Machine-learning estimates, not calculations

[ML-predicted r²SCAN+rVV10] Ca₄Bi₂O(001) [I4/mmm] grown on TlInS₂(0001) [P6₃/mmc]: work of separation (WoS) = 0.33 J/m²
[ML-predicted r²SCAN+rVV10] LaBi(100) [Fm3̄m] grown on NaBr(100) [Fm3̄m] (remark: this method failed a lab check: work of separation): work of separation (WoS) = 0.27 J/m²
[ML-predicted r²SCAN+rVV10] MoTe₂(001) [P2₁/m] grown on LuRh₂(100) [Fd3̄m]: work of separation (WoS) = 1.56 J/m²
[ML-predicted r²SCAN+rVV10] ThTe(100) [Pm3̄m] grown on In₄Se₃(010) [Pnnm] (remark: this method failed a lab check: work of separation): work of separation (WoS) = 1.85 J/m²
[ML-predicted r²SCAN+rVV10] Ba₂OTe(001) [P4/nmm] grown on OsP₂(010) [Pnnm]: work of separation (WoS) = 0.53 J/m²
[ML-predicted r²SCAN+rVV10] MnBi(101̄0) [P6₃/mmc] grown on ScTaO₄(110) [P2/c] (remark: this method failed a lab check: work of separation): work of separation (WoS) = 0.35 J/m²
[ML-predicted r²SCAN+rVV10] Al-terminated 312 MAX-type Ti₃AlC₂(0001) covered by Fe(110) (remark: this method has passed no lab check, and failed one on pairs that react): interfacial cleavage energy = 3.8 J/m²
[ML-predicted r²SCAN+rVV10] Rh(110) [Fm3̄m] grown on CuGaTe₂(110) [I4̄2d] (remark: this method failed a lab check: work of separation): work of separation (WoS) = 2.53 J/m²
[ML-predicted r²SCAN+rVV10] orthorhombic perovskite-type SrSnO₃(001) covered by AgMg(110) (remark: this method failed a lab check: a work of adhesion's change between two substrates): interfacial cleavage energy = 2.02 J/m²
[ML-predicted r²SCAN+rVV10] Os(0001) on SrO-ended SrTiO3(001) (cubic perovskite structure) (remark: this method failed a lab check: a work of adhesion's change between two substrates): interfacial cleavage energy = 0.78 J/m²
[ML-predicted r²SCAN+rVV10] P3221 SiO2(01-11) on P-3m1 Sm2O2S(0001): work of separation (WoS) = 2.33 J/m²
[ML-predicted r²SCAN+rVV10] HfO₂(101) (tetragonal zirconia type) covered by Be(0001) (remark: this method failed a lab check: a work of adhesion's change between two substrates): interfacial cleavage energy = 1.19 J/m²
[ML-predicted r²SCAN+rVV10] Fm-3m ZrN(100) on I4/mmm Ba2ZnN2(101) (remark: this method failed a lab check: work of separation): work of separation (WoS) = 1.12 J/m²
[ML-predicted r²SCAN+rVV10] Ho(101̄0) [P6₃/mmc] grown on ScGe₂(010) [Cmcm]: work of separation (WoS) = 3.19 J/m²
[ML-predicted r²SCAN+rVV10] YGa₂(0001) [P6/mmm] grown on Co₂Si(001) [Pnma]: work of separation (WoS) = 3.61 J/m²
[ML-predicted r²SCAN+rVV10] Fm-3m SrO(100) on Fm-3m MgSe(100): work of separation (WoS) = 0.47 J/m²
[ML-predicted r²SCAN+rVV10] Fe2P-type Pd₂Si(112̄1) covered by AgMg(110) (remark: this method has passed no lab check, and failed one on pairs that react): interfacial cleavage energy = 2.35 J/m²
[ML-predicted r²SCAN+rVV10] Hf-terminated aluminium diboride-type HfB₂(0001) covered by Tl(0001) (remark: this method has passed no lab check, and failed one on pairs that react): interfacial cleavage energy = 2.36 J/m²
[ML-predicted r²SCAN+rVV10] AgAlTe₂(110) [I4̄2d] grown on CuSbS₂(100) [Pnma]: work of separation (WoS) = 0.4 J/m²
[ML-predicted r²SCAN+rVV10] PdCoO₂(0001) [R3̄m] grown on Ba₃P₂O₈(0001) [R3̄m] (remark: this method failed a lab check: work of separation): work of separation (WoS) = 1.07 J/m²
[ML-predicted r²SCAN+rVV10] V(110) [Im3̄m] grown on BaMoO₄(112) [I4₁/a] (remark: this method failed a lab check: work of separation): work of separation (WoS) = 2.23 J/m²
[ML-predicted r²SCAN+rVV10] Zn(0001) on SiO2(101) (α-cristobalite structure) (remark: this method failed a lab check: a work of adhesion's change between two substrates): interfacial cleavage energy = 0.24 J/m²
[ML-predicted r²SCAN+rVV10] PbTi₃O₇(001) [P2₁/m] grown on RbLaS₂(0001) [R3̄m]: work of separation (WoS) = 0.38 J/m²
[ML-predicted r²SCAN+rVV10] SrNb₄O₆(001) [P4/mmm] grown on PbS(100) [Fm3̄m] (remark: this method failed a lab check: work of separation): work of separation (WoS) = 1.21 J/m²